Q: What does ML-r²SCAN give for Y₆FeCuNi₁₆ (P2₁/m)?
A: The shear modulus of elasticity is 56 GPa.